Approximate values from a learned model for known or invented materials

AgZn₂AlSe₄ (I4̄2m, #121)
functional: ML-DFT (r2SCAN)
high-frequency dielectric constant ε∞ (r2SCAN): 6.35

magnesium (Mg) (P6/mmm, #191), dilute Cu impurity
functional: ML-DFT (r2SCAN)
dissolution energy from the elemental solute: 0.27 eV